Estimates, from a fitted model

ML-estimated elastic stiffness constant C11 [GPa]:
Al16C7N9: 350
ytterbium carbide YbC: 180
As0.4P0.6: 150
cesium potassium chromium oxide CsK3Cr2O8 (#164): 50
LaCu4Sb12: 120
InSbS4 (#82): 32
yttrium aluminum nickel carbide YAl2Ni2C: 230
Nd0.1Pr0.9: 49
Ni-Ru compound Ni0.9Ru0.1: 280
Co-Ag compound Co0.38Ag0.62: 170
CsEuAg3Sn3F18: 61